HgY4Se2 [Cmcm] / ML-DFT-r2SCAN / bulk modulus: 72 GPa
ThRh3(100) [Pm-3m]/NdS(100) [Fm-3m], lattice match 2 / ML-r2SCAN+rVV10 (remark: this method failed a lab check) / work of separation: 3.07 J/m²